# Values estimated by a neural network (not first-principles results)

the face-centered cubic Ag(100)/hexagonal Na3As(0001) interface was studied in ML-r²SCAN+rVV10 (remark: this method failed a lab check), where its work of separation W_sep equals 0.7 J/m2. Ir(111) on BaO(110) (rock salt structure) was studied in ML-r²SCAN+rVV10 with HSE06 band edges, where its Schottky barrier Φn equals 1.3 eV. Within ML-r²SCAN with HSE06 band edges, a Be dopant on an Al site (Be_Al) in tetragonal aluminium nitride (AlN) [P42/mnm] (remark: further charges may be stable) is found to have an E(0/-) - E_VBM of 1.4 eV. Within ML-HSE06 + SOC, the junction between HgxCd1−xTe (x = 0.5) and Hg0.375Cd0.625Se0.5625Te0.4375, strained to CdTe (110) (remark: this method failed a lab check) is found to have a band offset VBM(Hg0.5Cd0.5Te) − VBM(Hg0.375Cd0.625Se0.5625Te0.4375) of 0.2 eV. the rhombohedral C8CuGe4Se8Ta16(0001) surface [R3m] was studied in ML-DFT-r2SCAN, where its DFT-r2SCAN adsorption energy of atomic hydrogen equals 0.3 eV. the Fe(100)–ML h-BN interface was studied in ML-r²SCAN+rVV10, where its Wad (unrelaxed) equals 0.8 J/m2. Within ML-DFT-r2SCAN, cubic AuNi2Sn3 [Fd-3m] is found to have a ρ(300 K) of 15 uOhm cm. Within ML-r²SCAN with HSE06 band edges, a La dopant on a Sr site (La_Sr) in tetragonal Ga2O6Sr3 [I4/mmm] (remark: further charges may be stable) is found to have an E(+/0) - E_VBM of 2.8 eV. Fe on Sn's site in SrSn2O3 [Pnma] was studied in ML-DFT-HSE06 (remark: further charges may be stable), where its E(0/-) - E_VBM equals 1.9 eV. the trigonal LiS2Zr(0001) surface [P-3m1] was studied in ML-DFT-r2SCAN, where its work function equals 1.9 eV. Within ML-HSE06 + SOC, the junction between ZnS0.25Se0.5Te0.25 and InxGa1−xP (x = 0.4375), strained to GaAs (001) (remark: this method failed a lab check) is found to have a band offset CBM(In0.4375Ga0.5625P) − CBM(ZnS0.25Se0.5Te0.25) of 0.0 eV. tetragonal AgGaHg2Te4 [I-42m] was studied in ML-r²SCAN+rVV10, where its conduction-band effective mass equals 0.05 m_0. SrSnO3/KTaO3 on SrTiO3(001) was studied in an ML model of a dielectric-dependent hybrid + SOC (remark: this method failed a lab check), where its band offset CBM(KTaO3) − CBM(SrSnO3) equals -0.5 eV. the junction between Si1−xGex (x = 0.78125) and Si1−xGex (x = 0.5), strained to Si0.03125Ge0.96875 (110) was studied in ML-HSE06 + SOC (remark: this method failed a lab check), where its band offset CBM(Si0.5Ge0.5) − CBM(Si0.21875Ge0.78125) equals -0.1 eV. Within ML-r²SCAN+rVV10, Y(0001) bonded to anatase-type TiO2(001) (remark: this method failed a lab check) is found to have a work of separation W_sep of 3.1 J/m2. Within ML-DFT-r2SCAN, monoclinic CaGe4O9 [Cm] is found to have an estimated electronic band gap of 3.8 eV. the cubic BeS(110)/orthorhombic PtSi(101) interface was studied in ML-r²SCAN+rVV10 (remark: this method failed a lab check), where its work of separation W_sep equals 0.9 J/m2. A Sb dopant on a Ge site (Sb_Ge) in monoclinic barium metagermanate (BaGeO3) [C2/c] was studied in ML-r²SCAN with HSE06 band edges (remark: further charges may be stable), where its E(0/-) - E_VBM equals 3.4 eV. tetragonal AgFSrTe [P4/nmm] was studied in ML-r²SCANh, where its high-frequency dielectric constant equals 5.4. Within ML-DFT-HSE06, a N dopant on a Se site (N_Se) in monoclinic ordered AgInTe0.5Se1.5 [C2] (remark: further charges may be stable) is found to have an E(0/-) - E_VBM of 0.1 eV. crystalline Zr3Nb on amorphous HfSiO4 with 2 O/nm² between them was studied in ML-DFT-r2SCAN (remark: a learned potential made the glass; this method failed a lab check), where its effective work function of the metal on the dielectric equals 3.9 eV. Ta(110) bonded to Si2N2O(110) was studied in ML-r²SCAN+rVV10 with HSE06 band edges, where its Schottky barrier Φn equals 3.6 eV. Within ML-DFT-r2SCAN, Ti2GaSb2P2O15 [P21/c] is found to have a high-frequency dielectric constant of 4.5. Within ML-DFT-PBEsol, the tetragonal Al2Cu3RuTc4(105) surface [P4/mmm] is found to have a work function of 4.9 eV.